- AlN (F-43m), Si on Al's site: ML-r2SCAN with HSE06 band edges (remark: further charges may be stable) transition level ε(1+/0) measured from the VBM 4.4 eV
- 4M-YSeF, I dopant on a Se site (I_Se): ML-HSE06 hybrid DFT (remark: further charges may be stable) transition level ε(1+/0) measured from the VBM 3.0 eV
- tetragonal KAg5Te3 (P42/mnm, tetragonal), H interstitial (H_i): ML-DD-RSH-CAM (remark: further charges may be stable) transition level ε(1+/0) measured from the VBM 0.5 eV
- monoclinic RuPSe (P21/c, monoclinic), Sb dopant on a Se site (Sb_Se): ML-DD-RSH-CAM (remark: further charges may be stable) transition level ε(1+/0) measured from the VBM 0.1 eV
- orthorhombic GaNb3O9 (Pmma, orthorhombic), N dopant on an O site (N_O): ML-HSE06 hybrid DFT (remark: further charges may be stable) transition level ε(1+/0) measured from the VBM 1.0 eV
- monoclinic LaNbO4 (C2/c, monoclinic), Cl dopant on an O site (Cl_O): ML-HSE06 hybrid DFT (remark: further charges may be stable) transition level ε(1+/0) measured from the VBM 3.9 eV
- Ra3In2O6 (I4/mmm), K on Ra's site: ML-DD-RSH-CAM (remark: further charges may be stable) transition level ε(1+/0) measured from the VBM 0.7 eV
- cubic ordered GaAs0.75P0.25 (P-43m, cubic), As self-interstitial (As_i): ML-HSE06 hybrid DFT (remark: further charges may be stable) transition level ε(1+/0) measured from the VBM 0.8 eV
- monoclinic ZnP2S6 (C2/c, monoclinic), F dopant on a S site (F_S): ML-HSE06 hybrid DFT (remark: further charges may be stable) transition level ε(1+/0) measured from the VBM 1.4 eV
- monoclinic SrCa5O6 (C2/m, monoclinic), F dopant on an O site (F_O): ML-HSE06 hybrid DFT (remark: further charges may be stable) transition level ε(1+/0) measured from the VBM 5.2 eV
- monoclinic Hf2TiS6 (C2/m, monoclinic), Hf self-interstitial (Hf_i): ML-r2SCAN+rVV10 with HSE06 band edges (remark: further charges may be stable) transition level ε(1+/0) measured from the VBM 1.3 eV
- tetragonal Ag2MgSnSe4 (I-4, tetragonal), Sn antisite on the Mg site (Sn_Mg): ML-r2SCAN with HSE06 band edges (remark: further charges may be stable) transition level ε(1+/0) measured from the VBM 0.9 eV